Surrogate-model predictions

{"compound": "rutile SnO2", "space_group": "P42/mnm", "system": "interstitial Cu next to interstitial vanadium (V, which isn't a vacancy)", "method": "surrogate hybrid DFT (HSE06)", "remark": "shallow levels aren't counted", "transition level ε(3+/4+) measured from the VBM [eV]": 1.55}
{"compound": "B1 MgO", "system": "carbon-for-oxygen substitution adjacent to a lutetium-for-magnesium substitution", "method": "ML-hybrid DFT (HSE06)", "remark": "shallow levels aren't counted", "transition level ε(-/0) measured from the VBM [eV]": 3.81}
{"compound": "3C-GaP", "system": "native phosphorus interstitial adjacent to a vanadium interstitial", "method": "ML-hybrid DFT (HSE06)", "remark": "shallow levels aren't counted", "transition level ε(-/0) measured from the VBM [eV]": 2.22}
{"compound": "3C-SiC", "space_group": "No. 216", "system": "aluminum-for-silicon substitution adjacent to an arsenic-for-carbon substitution", "method": "surrogate hybrid DFT (HSE06)", "remark": "shallow levels aren't counted", "transition level ε(0/+) measured from the VBM [eV]": 0.06}